{"compound": "Li2Pd3Al", "space_group": "Cmmm", "method": "ML-r2SCAN", "heat of formation [eV atom⁻¹]": -0.68}
{"compound": "FeSbAs4P", "space_group": "C2", "method": "ML-r2SCAN+D4", "heat of formation [eV atom⁻¹]": -0.04}
{"compound": "NaGdPd2O6", "space_group": "C2", "method": "ML-r2SCAN", "heat of formation [eV atom⁻¹]": -1.56}
{"compound": "CoScO3", "space_group": "R3c", "method": "ML-r2SCAN+rVV10", "heat of formation [eV atom⁻¹]": -2.55}